Neural-network predictions for materials that may not exist (not calculations).

crystal & space group & method & remark & ω$_{max}$(Γ) [cm^-1] \\
\hline
KInTe2 & P21 & ML-r²SCAN+rVV10 & without LO-TO splitting & 189 \\
K$_{3}$NaFeWO$_{8}$ & P3m1, no. 156 & ML-r²SCAN+U & without LO-TO splitting & 939 \\